Output of a DFT surrogate for known or invented materials.

According to ML-DFT-r2SCAN, amorphous Hf46Sc34B20 oxynitride with 43% N (remark: a learned potential made the glass) has a static relative permittivity of 20.4.
At the ML-DFT-r2SCAN level, a-Bi0.44Mg0.37La0.19O1.32 (remark: a learned potential made the glass) shows a static relative permittivity of 19.6.
According to ML-DFT-r2SCAN, a-Mg0.45B0.4Sr0.15O1.2 (remark: a learned potential made the glass) has a static relative permittivity of 8.4.
At the ML-DFT-r2SCAN level, amorphous As30Ge10Se60 (remark: a learned potential made the glass) shows a static relative permittivity of 9.9.
At the ML-DFT-r2SCAN level, amorphous Ge32Si12Te50Se6 (remark: a learned potential made the glass) shows a static relative permittivity of 19.7.
At the ML-DFT-r2SCAN level, amorphous Sn36Zn33Ni31 oxide (remark: a learned potential made the glass) shows a static relative permittivity of 14.2.
According to ML-DFT-r2SCAN, amorphous Ge39Se20S29As12 (remark: a learned potential made the glass) has a static relative permittivity of 13.3.
At the ML-DFT-r2SCAN level, a-La0.56Te0.24B0.2O1.62 (remark: a learned potential made the glass) shows a static relative permittivity of 18.3.
At the ML-DFT-r2SCAN level, a-Si0.39Sn0.33In0.28O1.86 (remark: a learned potential made the glass) shows a static relative permittivity of 10.1.
At the ML-DFT-r2SCAN level, amorphous Ni73Zn27 oxide (remark: a learned potential made the glass) shows a static relative permittivity of 12.7.
At the ML-DFT-r2SCAN level, a-Ti0.47Zn0.34Ta0.19O1.75 (remark: a learned potential made the glass) shows a static relative permittivity of 23.1.
According to ML-DFT-r2SCAN, a-Pb0.39Si0.33Al0.28O1.47 (remark: a learned potential made the glass) has a static relative permittivity of 10.9.
According to ML-DFT-r2SCAN, a-Bi0.54Al0.22B0.16Si0.08O1.54 (remark: a learned potential made the glass) has a static relative permittivity of 16.9.
At the ML-DFT-r2SCAN level, amorphous hafnium magnesium aluminum oxynitride (Hf0.61Mg0.24Al0.15O0.474N0.807) (remark: a learned potential made the glass) shows a static relative permittivity of 20.2.
According to ML-DFT-r2SCAN, a-La0.53Zr0.33B0.14O1.66 (remark: a learned potential made the glass) has a static relative permittivity of 22.7.
At the ML-DFT-r2SCAN level, a-Sn0.52Zn0.37Ge0.11O1.63 (remark: a learned potential made the glass) shows a static relative permittivity of 13.9.